Estimated by a model fitted to DFT

Formula, Space group, Case, Functional, Result
theta-Al2O3, -, Ti–Be complex (Ti_Al–Be_i), ML-predicted HSE06 hybrid DFT, binding energy E_b for Ti_Al[-1] + Be_i[0] ⇌ (Ti_Al–Be_i)[-1] (positive means attraction) 0.72 eV
GaAs, -, O–P complex (O_As–P_Ga), ML-estimated HSE06 hybrid DFT, binding energy E_b for Fermi energy at mid-gap (positive means attraction) 1.38 eV
4H-SiC, -, Be–Na complex (Be_i–Na_i), estimated HSE06 hybrid DFT, binding energy E_b for Be_i[0] + Na_i[+1] ⇌ (Be_i–Na_i)[+1] (positive means attraction) 0.43 eV
BN, No. 216, Be–O complex (Be_B–O_i), surrogate HSE06 hybrid DFT, binding energy E_b for neutral defects (positive means attraction) 0.86 eV
monoclinic ZrO2, -, Ca–C complex (Ca_Zr–C_i), ML-predicted HSE06 hybrid DFT, binding energy E_b for Ca_Zr[-2] + C_i[+4] ⇌ (Ca_Zr–C_i)[+2] (positive means attraction) 2.45 eV
zincblende BAs, -, F–Li complex (F_As–Li_B), surrogate HSE06 hybrid DFT, binding energy E_b for Fermi energy at the conduction band edge (positive means attraction) 1.83 eV
AlN, -, S–W complex (S_N–W_Al), ML-HSE06 hybrid DFT, binding energy E_b for S_N[0] + W_Al[-2] ⇌ (S_N–W_Al)[-2] (positive means attraction) 1.96 eV
β-Si3N4, -, Se–Fe complex (Se_N–Fe_i), ML-predicted HSE06 hybrid DFT, binding energy E_b for Se_N[+1] + Fe_i[+2] ⇌ (Se_N–Fe_i)[+3] (positive means attraction) -1.21 eV
c-In2O3, -, K–O complex (K_i–O_i), estimated HSE06 hybrid DFT, binding energy E_b for K_i[+1] + O_i[+1] ⇌ (K_i–O_i)[+2] (positive means attraction) -0.17 eV
baddeleyite-type HfO2, -, In–Cr complex (In_Hf–Cr_i), ML-predicted HSE06 hybrid DFT, binding energy E_b for neutral defects (positive means attraction) 3.74 eV
sinoite (Si2N2O), -, C–Sc complex (C_N–Sc_Si), ML-HSE06 hybrid DFT, binding energy E_b for C_N[-1] + Sc_Si[-1] ⇌ (C_N–Sc_Si)[-2] (positive means attraction) -1.34 eV
diamond (C), -, Ba–Cu complex (Ba_C–Cu_C), ML-predicted HSE06 hybrid DFT, binding energy E_b for Ba_C[+2] + Cu_C[0] ⇌ (Ba_C–Cu_C)[+2] (positive means attraction) 6.56 eV